rhombohedral Al4C3 (0001)/rhombohedral RbLuS2 (0001) heterointerface by ML-r2SCAN+rVV10 with HSE06 band edges => valence band offset Ev(Al4C3) − Ev(RbLuS2) -1.83 eV
tetragonal Zr3Te (101) on top of 4H SiC (10-10) by ML-r2SCAN+rVV10 with HSE06 band edges (remark: this method failed a lab check) => electron barrier height 1.42 eV
melt-quenched amorphous Al19.5Si15Mg3O62.4 by ML-r2SCAN with HSE06's shift (remark: a learned potential made the glass; this method failed a lab check) => predicted optical band gap Eg from the Tauc plot 6.05 eV
Ba3Pd2Se3 [Cmcm] by ML-r²SCAN => predicted VBM–CBM gap 0.32 eV